Estimates for ideal, clean interfaces

ML-predicted r2SCAN+rVV10 run on film of Zr3Si(100) on LaRh2(100) finished: work of separation (WoS) = 3.91 J/m2
ML-predicted r2SCAN+rVV10 run on film of HfTe2(0001) on ZnF2(110) (remark: this method failed a lab check: work of separation) finished: work of separation (WoS) = 0.3 J/m2